# Machine-learning estimates for possibly hypothetical materials

ML-r²SCAN+rVV10 predicts that In<sub>2</sub>PN (space group P-62c, no. 190) has an estimated band-gap energy of 0.07 eV.
ML-r²SCAN+rVV10 gives KGaGeSe<sub>4</sub> (space group P4<sub>2</sub>nm, no. 102) an enthalpy of formation of -0.78 eV per atom.
ML-r²SCAN with HSE06 band edges predicts that a Fe-on-In antisite in indium iron oxide (InFeO<sub>4</sub>) (space group I4<sub>1</sub>/a, no. 88) (optimal growth conditions for forming the defect) (remark: further charges may be stable) has an energy of defect formation with the Fermi level at the gap centre of 0.94 eV.
ML-DFT-r2SCAN predicts that intermetallic Fe<sub>2</sub>CoRu (space group Fm-3m, no. 225) has a Drude plasma energy ħΩ_p of 5.35 eV.